Estimated by a model fitted to DFT

{"compound": "periclase (magnesium oxide)", "system": "S-Al pair (SO–AlMg)", "method": "surrogate hybrid DFT (HSE06)", "binding energy (positive if they attract) (Al_Mg(+1) + S_O(0) → Al_Mg–S_O(+1)) [eV]": 0.26}
{"compound": "silicon-I", "system": "P-Ga pair (PSi–GaSi)", "method": "surrogate hybrid DFT (HSE06)", "binding energy (positive if they attract) (Fermi level at the conduction band's bottom) [eV]": 0.78}
{"compound": "α-aluminum oxide", "space_group": "R-3c", "system": "Cr-C pair (Cr_i–C_Al)", "method": "estimated hybrid DFT (HSE06)", "remark": "shallow levels aren't counted", "transition level above valence band (+4/+3) [eV]": 1.09}
{"compound": "monoclinic hafnia", "system": "Na-N pair (Na_i–N_O)", "method": "ML-estimated hybrid DFT (HSE06)", "binding energy (positive if they attract) (N_O(+4) + Na_i(+1) → N_O–Na_i(+5)) [eV]": -0.46}
{"compound": "SiC (silicon carbide)", "space_group": "F-43m", "system": "Re–vacancy pair moving on the Si sublattice, 3C, doubly positive", "method": "surrogate DFT (r2SCAN)", "migration barrier [eV]": 5.53}
{"compound": "rutile tin dioxide", "system": "F-Ca pair (F_i–Ca_Sn)", "method": "ML-estimated hybrid DFT (HSE06)", "remark": "shallow levels aren't counted", "transition level above valence band (+1/0) [eV]": 0.37}
{"compound": "zinc-blende gallium phosphide", "space_group": "F-43m", "system": "W-Cu pair (WGa–CuGa)", "method": "estimated hybrid DFT (HSE06)", "binding energy (positive if they attract) (Cu_Ga(-2) + W_Ga(0) → Cu_Ga–W_Ga(-2)) [eV]": 0.18}
{"compound": "TaN (tantalum nitride)", "space_group": "P-6m2", "system": "In–vacancy pair moving on the N sublattice, WC-type", "method": "ML-estimated DFT (r2SCAN)", "migration barrier [eV]": 5.17}
{"compound": "YOF (yttrium oxyfluoride)", "space_group": "R-3m", "system": "Zr–vacancy pair moving on the Y sublattice, rhombohedral, doubly negative", "method": "estimated DFT (r2SCAN)", "migration barrier [eV]": 3.14}
{"compound": "HfZrO4 (HZO)", "space_group": "Pc", "system": "Be-La pair (Be_i–La_Hf), compositionally ordered alloy", "method": "ML-estimated hybrid DFT (HSE06)", "binding energy (positive if they attract) (La_Hf(-1) + Be_i(+2) → La_Hf–Be_i(+1)) [eV]": 0.49}
{"compound": "ZrO2 (zirconium dioxide)", "space_group": "P2_1/c", "system": "interstitial Co diffusion, monoclinic, doubly positive", "method": "surrogate hybrid DFT (HSE06)", "migration barrier [eV]": 3.15}
{"compound": "Ga2O3 (gallium(III) oxide)", "space_group": "C2/m", "system": "interstitial Sn diffusion, β-phase, net charge 0", "method": "surrogate DFT (r2SCAN)", "migration barrier [eV]": 0.62}